Approximate values from a learned model for known or invented materials (not calculations):

ML-DFT (r2SCAN) predicts that Mg₂Au₅Cu in I4/mmm has a longitudinal sound velocity vL of 3.44 km/s.